Estimates, from a fitted model

Parameter used for Gd6ZnGe6O22 — ML-estimated elastic constant C11: 177 GPa
So the ML-estimated C_11 of La2 S7 Ti2 is 110 gigapascals.